Machine-learning estimates for materials that may not exist:

According to ML-DFT (r2SCAN), tetragonal strontium zinc osmium oxide (Sr$_2$ZnOsO$_6$) in I4/m has a largest gap in the vibrational density of states (VDOS) of 62 cm⁻¹. At the ML-r2SCAN+rVV10 level, triclinic potassium platinum fluoride (KPt$_2$F$_6$) in P$\bar{1}$ shows a largest gap in the vibrational density of states (VDOS) of 48 cm⁻¹. At the ML-DFT (r2SCAN) level, Au3Ir2YCaSr2O6 in Cmcm shows a largest gap in the vibrational density of states (VDOS) of 59 cm⁻¹. At the ML-DFT (r2SCAN) level, VMnFe5Co in C2/m shows a largest gap in the vibrational density of states (VDOS) of 0 cm⁻¹. At the ML-DFT (r2SCAN) level, Mo2Be17 in R-3m shows a largest gap in the vibrational density of states (VDOS) of 49 cm⁻¹. At the ML-DFT (r2SCAN) level, orthorhombic dysprosium cobalt carbide (Dy$_3$CoC$_5$) in Pmmn shows a largest gap in the vibrational density of states (VDOS) of 622 cm⁻¹. At the ML-r2SCAN+U level, monoclinic lithium iron oxide (Li$_3$Fe$_2$O$_5$) in Cm shows a largest gap in the vibrational density of states (VDOS) of 0 cm⁻¹. At the ML-DFT (r2SCAN) level, cubic cobalt titanium sulfide (CoTi$_2$S$_4$) in Fd$\bar{3}$m shows a largest gap in the vibrational density of states (VDOS) of 19 cm⁻¹. According to ML-DFT (r2SCAN), rhombohedral manganese cobalt chromium sulfide (Mn$_2$Co$_3$CrS$_8$) in R$\bar{3}$m has a largest gap in the vibrational density of states (VDOS) of 0 cm⁻¹. At the ML-DFT (r2SCAN) level, CaH2SeSO8 in C2/c shows a largest gap in the vibrational density of states (VDOS) of 1774 cm⁻¹. According to ML-DFT (r2SCAN), monoclinic Ag$_3$CoPu$_6$N$_6$ in C2/c has a largest gap in the vibrational density of states (VDOS) of 86 cm⁻¹. According to ML-r2SCAN+U, monoclinic Sr$_2$CoB$_2$O$_6$ in C2/m has a largest gap in the vibrational density of states (VDOS) of 235 cm⁻¹.